Estimates only: a machine-learned model predicted what each named method would give, and no value below is a calculation or measurement. Some random noise has been added.

The value we adopt for the surrogate HSE full dissociation energy (cost of separating the cluster into a vacancy and individual dopants, all neutral) of a complex of one vacancy and one Bi and two Be on adjoining lattice sites in diamond-cubic Ge (Fd-3m) is 2.8 eV.
When a ruthenium–barium defect pair (Ru_{i}–Ba_{Ge}) in diamond-cubic Ge (Fd-3m, no. 227) is treated with surrogate HSE, the complex binding energy for neutral defects (positive = bound) is 2.5 eV.
Density functional theory with surrogate HSE puts the total binding energy (fully separated minus clustered, neutral charge states throughout) for a single Zn3BV defect in diamond cubic silicon at about 5.9 eV.
Going by surrogate HSE, the total cluster binding energy for a dopant-vacancy complex of composition BeGa3V in Si (remark: all defects neutral) should be about 5.79 eV.
The surrogate HSE functional places the binding energy of the complex for neutral defects (positive = bound) for a Va_Si-Sc_Si pair in zincblende GeSi (long-range-ordered alloy) at 3.1 eV.
For the E_bind (neutral pair from neutral constituents, positive = bound) of Co on Ge's site next to interstitial W in diamond-cubic Ge (Fd-3m), surrogate HSE yields 2.2 eV.
Question: For the Cd_Si-Znᵢ complex in diamond cubic Si, what is the binding energy E_b for neutral pair from neutral constituents (energy released on pairing) in surrogate HSE? Answer: 1.9 eV.
At the surrogate HSE level, the binding energy (energy released on pairing) for neutral pair from neutral constituents for Ag on Si's site next to Mn on Si's site in diamond cubic Si (Fd-3m) is about 0.2 eV.
Density functional theory with surrogate HSE puts the binding energy (positive if they attract) (between neutral defects) for Ga on Si's site next to Sc on Si's site in zinc-blende SiGe (F-43m, an ordered alloy) at 0.5 eV.
Q: What is the surrogate HSE E$_b$ for neutral pair from neutral constituents (energy released on pairing) for a complex of an interstitial vanadium atom and a phosphorus substitutional in diamond cubic Si? A: 0.69 eV.
This section concerns the defect in elemental silicon (Si) made by adding one Pd atom in an interstitial position to a monovacancy with three Ge substituted in its first shell, whose neutral-interstitial binding energy in surrogate HSE is 3.3 eV.
